Estimates, from a fitted model

# ML-estimated band gap [eV]; ML-estimated static dielectric constant ε(0)
Ba3FeS3ClO | 1.7, 12.1
Tl2MgSiTe4 | 1.1, 24.5
Zr15Rb8N25 | 2.2, 25.1
Sr0.55Mn0.45SiN2 | 3.0, 12.1
Lu0.75Sc0.25Br3 (space group R-3) | 4.3, 7.0
Bi0.9Sb1.1Te3 | 0.16, 170
CsCe2CuS4 | 1.8, 12.6
CsAl5Hg4S12 | 2.8, 11.9
CuGaTe0.3Se1.7 | 1.5, 11.1
Zn0.1Mn0.9Ga2Se4 | 2.5, 9.9
Mg5Ga4Te4S7 | 2.7, 9.9
monoclinic Rb3Ta0.6AsS11O1.4 (space group Cc) | 2.3, 7.3
CrAlAs3 | 0.44, 18.8
Cs3Bi0.1Sb1.9Cl9 | 2.9, 11.7
Ag0.9Cu0.1InSnS4 | 1.5, 14.1
LuZnS3 | 2.8, 12.9
Li2EuAsS4 | 2.0, 13.4
Li2Ta4CeN6O28 | 3.4, 11.6
Rb2HoTe10 | 0.66, 19.5
LiDyS3 | 2.2, 15.3
cubic Zn0.92Ga1.6B0.4O4 (space group Fd-3m) | 4.7, 10.6
AgTlS2 | 1.3, 13.7
SiAg2HgTe4 | 0.9, 14.7
monoclinic Cs2.9Rb0.1BiCl6 (space group C2/c) | 3.5, 8.6
Ag2BiS3 | 0.8, 42.3
AgSn2(AsO4)3 | 3.3, 8.9
BiH3 | 2.3, 10.0
Nb2Bi2BaO9 | 3.4, 180
tetragonal GeSbO2Br (space group I4/mmm) | 2.8, 18.9
K2Zn3Se3.84Te0.16 | 2.8, 9.5
Ba2Ca2P2O | 1.4, 28.3
cubic MgZnTe2 (space group F-43m) | 2.7, 8.7